{"formula": "Pd(111)–HfSi₂(111) interface", "xc": "ML-r2SCAN+rVV10", "remark": "this method failed a lab check", "ideal work of separation [J/m²]": 4.20}
{"formula": "Ga(010)–LiTaO₃(11−20) interface", "xc": "ML-r2SCAN+rVV10", "remark": "this method failed a lab check", "ideal work of separation [J/m²]": 0.94}
{"formula": "Pt(111) on Mo-ended MoB2(0001) (rhombohedral MoB2 structure)", "xc": "ML-r2SCAN+rVV10", "remark": "this method failed a lab check", "ideal work of separation [J/m²]": 5.57}
{"formula": "RuAl(110)–TiC(110) interface", "xc": "ML-r2SCAN+rVV10", "remark": "this method failed a lab check", "ideal work of separation [J/m²]": 4.65}
{"formula": "Sr(001)–VB(111) interface", "xc": "ML-r2SCAN+rVV10", "remark": "this method failed a lab check", "ideal work of separation [J/m²]": 1.88}
{"formula": "W(110)–Ta₂C(01−12) interface", "xc": "ML-r2SCAN+rVV10", "remark": "this method failed a lab check", "ideal work of separation [J/m²]": 4.42}
{"formula": "Sn(100)–NbN(110) interface", "xc": "ML-r2SCAN+rVV10", "remark": "this method failed a lab check", "ideal work of separation [J/m²]": 2.03}
{"formula": "Pb(001) on YSi(010) (CrB structure)", "xc": "ML-r2SCAN+rVV10", "remark": "this method failed a lab check", "ideal work of separation [J/m²]": 1.28}
{"formula": "Os(0001)–KMgF₃(110) interface", "xc": "ML-r2SCAN+rVV10", "remark": "this method failed a lab check", "ideal work of separation [J/m²]": 0.62}
{"formula": "Os(0001)–YAlO₃(100) interface", "xc": "ML-r2SCAN+rVV10", "remark": "this method failed a lab check", "ideal work of separation [J/m²]": 1.54}
{"formula": "Zn(0001)–N-terminated Ti₃AlN(001) interface", "xc": "ML-r2SCAN+rVV10", "remark": "this method failed a lab check", "ideal work of separation [J/m²]": 1.71}
{"formula": "Pt(001)–Mo₂N(101) interface", "xc": "ML-r2SCAN+rVV10", "remark": "this method failed a lab check", "ideal work of separation [J/m²]": 4.12}
{"formula": "Sn(100)–CuAlO₂(01−12) interface", "xc": "ML-r2SCAN+rVV10", "remark": "this method failed a lab check", "ideal work of separation [J/m²]": 0.65}
{"formula": "Fe(110) on C-ended W2C(110) (ζ-Fe2N structure)", "xc": "ML-r2SCAN+rVV10", "remark": "this method failed a lab check", "ideal work of separation [J/m²]": 3.91}
{"formula": "Cd(0001)–PbF₂(110) interface", "xc": "ML-r2SCAN+rVV10", "remark": "this method failed a lab check", "ideal work of separation [J/m²]": 0.37}
{"formula": "CuZn(110)–SrO(001) interface", "xc": "ML-r2SCAN+rVV10", "remark": "this method failed a lab check", "ideal work of separation [J/m²]": 0.82}
{"formula": "Pd(111)–ZnTiO₃(0001) interface", "xc": "ML-r2SCAN+rVV10", "remark": "this method failed a lab check", "ideal work of separation [J/m²]": 1.25}
{"formula": "In(101)–NaF(001) interface", "xc": "ML-r2SCAN+rVV10", "remark": "this method failed a lab check", "ideal work of separation [J/m²]": 0.27}
{"formula": "TiAl(101)–Li₂SiO₃(100) interface", "xc": "ML-r2SCAN+rVV10", "remark": "this method failed a lab check", "ideal work of separation [J/m²]": 0.64}
{"formula": "Sn(100)–ThO₂(111) interface", "xc": "ML-r2SCAN+rVV10", "remark": "this method failed a lab check", "ideal work of separation [J/m²]": 0.55}
{"formula": "Pb(001)–W₂C(111) interface", "xc": "ML-r2SCAN+rVV10", "remark": "this method failed a lab check", "ideal work of separation [J/m²]": 1.97}
{"formula": "Zr(0001)–HfC(001) interface", "xc": "ML-r2SCAN+rVV10", "remark": "this method failed a lab check", "ideal work of separation [J/m²]": 3.21}
{"formula": "Au(001)–rutile-type GeO₂(100) interface", "xc": "ML-r2SCAN+rVV10", "remark": "this method failed a lab check", "ideal work of separation [J/m²]": 0.49}
{"formula": "Os(0001)–ZnTiO₃(0001) interface", "xc": "ML-r2SCAN+rVV10", "remark": "this method failed a lab check", "ideal work of separation [J/m²]": 1.20}